{"compound": "Mg₃₁CuO₃₂", "space_group": "P4/mmm", "method": "ML-r²SCAN+U+rVV10", "predicted band gap [eV]": 1.52}